Neural-network predictions for real and hypothetical materials (not first-principles results)

Sr-Pt-Sn compound Sr$_3$Pt$_3$Sn in #63; ML-r²SCAN; R(633 nm): 49.8 %
Ca-Ga-Al compound CaGaAl$_2$ in #182; ML-r²SCAN; R(633 nm): 62.9 %
indium lanthanum carbide (InLa$_2$C) in #164; ML-r²SCAN; R(633 nm): 50.6 %
La3ScSe4 in Cmmm; ML-r2SCAN+rVV10; R(633 nm): 41.9 %
La2PtCu3Mg4 in P-4m2; ML-r²SCAN; R(633 nm): 68.8 %
Sc-Cu-Bi compound Sc$_2$CuBi$_4$ in #115; ML-r2SCAN+rVV10; R(633 nm): 54.5 %
Ca-Pd-Pt-Al compound CaPdPtAl$_2$ in #129; ML-r²SCAN; R(633 nm): 72.1 %
Mn4Ir7Si6 in Im-3m; ML-r²SCAN; R(633 nm): 46.0 %